Surrogate-model predictions

With surrogate r2SCAN+rVV10, we obtain for Pm-3m ScAl3(100) on P63/mmc Zn(0001) a work of separation of 1.71 J/m2.

Calculations on orthorhombic Sr2SnS4(100) grown on tetragonal AgLaOS(102) with surrogate r2SCAN+rVV10 yield a work of separation of 0.74 J/m2.